Properties predicted by machine learning for possibly hypothetical materials (not calculations).

ML-DFT-HSE06 predicts that CdSn2As3H3O12 (P2/c) has an estimated VBM–CBM gap of 4.1 eV.
ML-DFT-r2SCAN predicts that the (01-11) facet of trigonal DyFe2Al (P-3m1) has a work function φ of 3.5 eV.
ML-HSE06 + spin-orbit coupling gives In0.4375Ga0.5625P/Hg0.5Zn0.5S0.6875Se0.3125 on GaAs(001) (remark: this method failed a lab check) a band offset CBM(Hg0.5Zn0.5S0.6875Se0.3125) − CBM(In0.4375Ga0.5625P) of -1.0 eV.
ML-DFT-r2SCAN predicts that rhombohedral AuPtAl4Ge2 (R-3m) has an intraband plasma frequency of 5.0 eV.